Surrogate-model predictions

[ML-predicted HSE06] monoclinic Ga2O3, complex of Li at a Ga site and Sc replacing a Ga atom (remark: shallow levels aren't counted): 0/-1 level, VBM-referenced = 1.37 eV
[ML-predicted HSE06] HfZrO4 (space group Pc), Cd on Zr's site next to interstitial F, an ordered alloy (remark: shallow levels aren't counted): 0/-1 thermodynamic level (from VBM) = 0.95 eV
[ML-estimated HSE06] cubic Sc2O3 (space group Ia-3), Y replacing a Sc atom beside a Si atom occupying a Sc site (remark: shallow levels aren't counted): location of ε(+1/-1) above the valence band edge = 4.95 eV
[ML-predicted HSE06] HfO2 (space group Pca21), Ti occupying one Hf site and substitutional P on the O site side by side (remark: shallow levels aren't counted): thermodynamic -2/-3 level above the valence band = 5.48 eV